Estimated by a model fitted to DFT

According to estimated r²SCAN+rVV10, Ni(001) on Pt-ended PtCoO2(0001) (delafossite structure) (remark: this method has passed no lab check, and failed one on pairs that react) has a work of separation of 5.83 J/m².
According to estimated r²SCAN+rVV10, TaN-terminated TaN (0001) (ε-TaN type) with a Pb (111) overlayer (remark: this method has passed no lab check, and failed one on pairs that react) has a work of separation of 1.08 J/m².
According to estimated r²SCAN+rVV10, pyrite-type PdSb2 (100) on a tetragonal WB (001) substrate has a work of separation of 1.76 J/m².
According to estimated r²SCAN+rVV10, orthorhombic Cu3Ge (001) on a D022 NbGa3 (001) substrate has a work of separation of 2.67 J/m².
According to estimated r²SCAN+rVV10, Ti(0001) on PbWO4(101) (scheelite structure) (remark: this method failed a lab check: a work of adhesion's change between two substrates) has a work of separation of 2.35 J/m².
According to estimated r²SCAN+rVV10, P-62m Pd2Ge(11-21) on Pbcm PbO(100) (remark: this method failed a lab check: work of separation) has a work of separation of 0.67 J/m².
At the estimated r²SCAN+rVV10 level, cubic Yb (100) on a cubic FeNi3 (110) substrate shows a work of separation of 2.84 J/m².
At the estimated r²SCAN+rVV10 level, tetragonal CsAgO (101) on a TiO2 (101) [I41/amd] substrate shows a work of separation of 0.46 J/m².
According to estimated r²SCAN+rVV10, cubic AuZn (100) on a bcc Nb (111) substrate has a work of separation of 3.71 J/m².
According to estimated r²SCAN+rVV10, Im-3m Fe(100) on Cmcm TaB(010) has a work of separation of 4.93 J/m².
According to estimated r²SCAN+rVV10, P42/mnm GeO2(110) on R-3m MgCN2(01-12) has a work of separation of 0.73 J/m².
At the estimated r²SCAN+rVV10 level, TiSi2 (001) [Fddd] on a trigonal Tm2O2S (0001) substrate (remark: this method failed a lab check: work of separation) shows a work of separation of 1.45 J/m².
At the estimated r²SCAN+rVV10 level, B2 TiTc (100) on a cubic RuSi (110) substrate (remark: this method failed a lab check: work of separation) shows a work of separation of 4.87 J/m².
At the estimated r²SCAN+rVV10 level, R-3m Sb(0001) on P42/mnm RuO2(110) shows a work of separation of 0.97 J/m².
According to estimated r²SCAN+rVV10, P-6m2 MoP(10-11) on P21/m ZrS3(001) (remark: this method failed a lab check: work of separation) has a work of separation of 1.25 J/m².
According to estimated r²SCAN+rVV10, hexagonal Ti (0001) on a cubic LaRu2 (110) substrate has a work of separation of 4.71 J/m².